Rough figures, taken from calculations and perturbed at random.

Here the hole barrier from the lower sheet into the upper for a vertical PtSe2/arsenene heterostructure of monolayers (remark: this method failed a lab check: barrier for holes) is given by approximate r²SCAN+rVV10 with HSE06 band edges as about 0.13 eV.
The approximate r²SCAN+rVV10 with HSE06 band edges value of the hole barrier from the lower sheet into the upper for a vertical arsenene/SnSb2Te4 heterostructure of monolayers (remark: this method failed a lab check: barrier for holes) is 0.72 eV.
What does approximate r²SCAN+rVV10 with HSE06 band edges give for the hole barrier from the lower sheet into the upper of BiOCl on phosphorene (remark: this method failed a lab check: barrier for holes)? 2.8 eV.
In approximate r²SCAN+rVV10 with HSE06 band edges, the hole barrier from the lower sheet into the upper associated with a vertical Mo0.25W0.75S2/ZrS2 heterostructure of monolayers (remark: this method failed a lab check: barrier for holes) is about -1.1 eV.
Modelling Mo0.25W0.75S2 on WSe2 (remark: this method failed a lab check: barrier for holes) with approximate r²SCAN+rVV10 with HSE06 band edges, one finds that the hole barrier from the lower sheet into the upper is 0.79 eV.
The approximate r²SCAN+rVV10 with HSE06 band edges result for the hole barrier from the lower sheet into the upper of a vertical Mo0.5W0.5Te2/PtSTe heterostructure of monolayers (remark: this method failed a lab check: barrier for holes) is about 0.22 eV.
Applied to a vertical PtSeS/ZrNI heterostructure of monolayers (remark: this method failed a lab check: barrier for holes), approximate r²SCAN+rVV10 with HSE06 band edges gives the hole barrier from the lower sheet into the upper as about 1.17 eV.
The approximate r²SCAN+rVV10 with HSE06 band edges prediction for the hole barrier from the lower sheet into the upper of a vertical PdSe2/TiNBr heterostructure of monolayers (remark: unreliable, as it has next to no gap; this method failed a lab check: barrier for holes) is -0.9 eV.
In this work, the hole barrier from the lower sheet into the upper for a vertical Bi2Te2S/MoO3 heterostructure of monolayers (remark: unreliable, as it has next to no gap; this method failed a lab check: barrier for holes) at the approximate r²SCAN+rVV10 with HSE06 band edges level is -2.56 eV.
Property: hole barrier from the lower sheet into the upper; system: a vertical MoSeTe/HfS2 heterostructure of monolayers (remark: unreliable, as it has next to no gap; this method failed a lab check: barrier for holes); approximate r²SCAN+rVV10 with HSE06 band edges value: -1.6 eV.
Modelling a vertical MoSeTe/WTeSe heterostructure of monolayers (remark: this method failed a lab check: barrier for holes) with approximate r²SCAN+rVV10 with HSE06 band edges, one finds that the hole barrier from the lower sheet into the upper is about -0.80 eV.
The value we adopt for the approximate r²SCAN+rVV10 with HSE06 band edges hole barrier from the lower sheet into the upper of SnS2 on CdI2 (remark: this method failed a lab check: barrier for holes) is about 0.47 eV.
